Predictions of a model fitted to DFT:

Within ML-r²SCAN, InGaAs$_{2}$ (110) contacted by ScSi is found to have an interfacial energy of -0.2 J m⁻².
Ge (100) contacted by GdB$_{2}$ was studied in ML-r²SCAN, where its interfacial energy equals 0.4 J m⁻².
InAlAs$_{2}$ (110) contacted by AuGa was studied in ML-r²SCAN, where its interfacial energy equals 0.6 J m⁻².
PdCoO2 on InP(110) was studied in ML-r²SCAN, where its interfacial energy equals -1.8 J m⁻².
Within ML-r²SCAN, β-Ga$_{2}$O$_{3}$ (001) contacted by Co$_{2}$Si is found to have an interfacial energy of 1.9 J m⁻².
Within ML-r²SCAN, diamond (111) contacted by ZrNi$_{3}$ is found to have an interfacial energy of 3.2 J m⁻².
Within ML-r²SCAN, SiGe (100) contacted by Rh$_{2}$P is found to have an interfacial energy of 0.5 J m⁻².
ZnO (0001) contacted by HfPd$_{3}$ was studied in ML-r²SCAN, where its interfacial energy equals 0.1 J m⁻².
Within ML-r²SCAN, BeTe (110) contacted by NbPtSi is found to have an interfacial energy of 1.4 J m⁻².
InAlP$_{2}$ (001) contacted by Y$_{2}$C was studied in ML-r²SCAN, where its interfacial energy equals -1.7 J m⁻².
PdSi on GaAs(110) was studied in ML-r²SCAN, where its interfacial energy equals 0.8 J m⁻².
Within ML-r²SCAN, Pd on SiGe(110) is found to have an interfacial energy of -3.7 J m⁻².